# Machine-learning estimates for real and hypothetical materials (not simulated directly)

[ML-r2SCAN+rVV10] Na2W2O7 (C2/m): bulk modulus K = 45.3 GPa
[ML-r²SCAN] crystalline AlGa/ZrO2, interfacial oxygen 4.5 nm⁻² (remark: a learned potential made the glass; this method failed a lab check): effective work function (EWF) = 3.67 eV
[ML-r2SCAN+rVV10] Li6Au2Se (Immm), (013) surface: E_vac − E_F = 2.92 eV
[ML-r2SCAN with HSE06's shift] amorphous As48Hf15Te26Se11 (remark: a learned potential made the glass; this method failed a lab check): estimated Tauc bandgap E_g = 1.06 eV
[ML-r2SCAN+rVV10] trigonal Sb2TeSe2 (P3221), neutral Se monovacancy, selenium chemical potential at its upper limit: formation energy E_f = 1.62 eV
[ML-r2SCAN with HSE06's shift] amorphous Si62B17Al12Ti9 oxide (remark: a learned potential made the glass; this method failed a lab check): estimated Tauc bandgap E_g = 4.83 eV
[ML-HSE] SrCaY2Se4 (P2/m): estimated band gap = 0.00 eV
[ML-r2SCAN+rVV10 with HSE06 band edges] Ag(110) on NaScO2(0001) (remark: this method failed a lab check): n-type Schottky barrier = 4.40 eV
[ML-HSE] tetragonal ZnAg2SiTe4 (I-42m), Zn-on-Ag antisite (remark: further charges may be stable): (0/+1) defect level above the top of the valence band = 0.97 eV
[ML-HSE] trigonal Al2Bi2Sr3O3 (P3): high-frequency relative permittivity = 6.69
[ML-r2SCAN+rVV10] fluorite-type CaF2(111) with a CoAl(110) overlayer (remark: this method failed a lab check): interfacial cleavage energy = 0.40 J/m^2
[ML-r2SCAN+rVV10] tetragonal ZnK2Te2 (P-4m2): G = 12.5 GPa
[ML-r²SCAN] orthorhombic Ga9Cu2Y3 (Immm): estimated band gap = 0.00 eV
[ML-r2SCAN+rVV10] rhombohedral CrAgBa2 (R3m): estimated band gap = 0.00 eV
[ML-r²SCAN] rhombohedral MoTi4Hf4C (R3m): estimated band gap = 0.00 eV
[ML-r2SCAN+rVV10] tetragonal BiIrNa (I4/mmm): G = 22.2 GPa
[ML-r²SCAN] tetragonal SrTiN2 (I4mm): mean linear CTE at room temperature = 8.0 ppm/K
[ML-r2SCAN+rVV10] Sc2Ag3As3 (Cmcm): heat of formation = -0.60 eV per atom
[ML-r²SCAN] Au in Ru at 700 K: segregation free energy at grain boundaries (ΔF_seg) = -0.69 eV
[ML-r²SCAN] amorphous Fe84Ca5Hf4P7 (at.%) (remark: a learned potential made the glass): ρ = 7.26 g/cc
[ML-r²SCAN] cubic TiNi6O8 (Fm-3m), Ni_Ti + Ti_Ni antisite pair, charge: 0: formation energy of a close antisite pair = 1.32 eV
[ML-r2SCAN+rVV10] amorphous Hf0.76Zr0.24O1.19N0.54 (remark: a learned potential made the glass): ρ = 8.87 g/cc
[ML-r²SCAN] solid solution of lithium in cobalt at a temperature of 800 K: segregation free energy at grain boundaries (ΔF_seg) = -0.23 eV
[ML-HSE] orthorhombic lanthanum orthoniobate (Cmc21), substitutional Mg impurity at the La site (remark: further charges may be stable): (-1/0) defect level above the top of the valence band = 0.84 eV